* glassy B-Al-In-O (cation ratio B:Al:In = 45:38:17): ML-r2SCAN+rVV10 (remark: a learned potential made the glass) formation energy -2.65 eV/atom